Estimates from a network trained on simulations for known or invented materials (not calculations)

At the ML-r²SCAN+rVV10 level, bilayer Nb2PdS6 (remark: this method failed a lab check) shows a work of adhesion (Wad) of 0.350 J/m2.

According to ML-r²SCAN on a learned potential's paths, diffusion of interstitial platinum in HfRuPtAl in I-4m2 (path: the easiest) has a migration barrier of 0.94 eV.